Estimates, from a fitted model

Columns: ML-estimated fundamental gap [eV]; ML-estimated Debye temperature [kelvin]; ML-estimated ΔH_f [eV/atom]; ML-estimated total thermal conductivity [W/(m K)]; ML-estimated highest phonon frequency [cm⁻¹]
MgCu2SiSe0.16S3.84 = 3.2 350 -0.88 1.48 526
In2GeTe = 0.37 200 -0.20 2.26 236
InAg₁.₇₃₂₅Cu₀.₀₁₇₅Sb₅.₇₅Se₁₁ = 0.9 170 -0.27 0.55 219
ZnPO3 = 5.9 430 -2.21 3.60 1083
In₂Fe(PO₄)₃ (P6₃/m) = 3.1 480 -2.28 4.05 1185
Cs₂NaVF₆ = 3.3 280 -3.20 1.33 532
Nb2Zn3Se8 = 1.5 220 -0.80 1.35 314
GeO₀.₂S₀.₈ = 1.7 260 -0.49 1.38 569
Rb₀.₇₅K₀.₂₅Nb₃S₂O₁₂ = 3.4 350 -2.25 1.85 1116
Rb3Ce0.04Nd0.96I6 = 3.4 100 -1.69 0.51 144
EuDyCuTe₃ = 1.2 180 -1.36 1.09 159
CsPbI1.8Br1.2 = 2.1 110 -1.21 0.250 127
K₂CuBr₄ = 1.7 140 -1.39 1.01 248
Sc0.09Al0.91N = 5.6 880 -1.66 12.1 812
Te₂H₈C₅Se₅N₂F₆ = 2.4 170 -0.50 1.26 3029
Cr₀.₈₆CuGa₀.₁₄O₂ = 3.1 460 -1.71 3.85 717
TlTaSF4 = 3.6 150 -2.59 0.74 686
GeSe₁.₉S₀.₁O₆ = 5.2 340 -1.25 4.11 918
Cs10Sn2Se3I30 = 1.3 98 -0.92 0.303 195
B₃AsO₅.₄S₀.₆ = 4.3 360 -2.08 3.29 1540
O₂Rb₀.₀₃Zr₀.₉₇ = 5.4 570 -3.79 5.9 749
SiTa₄S₈ = 0.62 310 -1.14 2.56 533
K₂AgLa₀.₁Sb₀.₉Br₆ = 2.3 140 -1.21 0.343 196
Cs₂TaAgTe₄ = 1.6 100 -0.74 0.60 225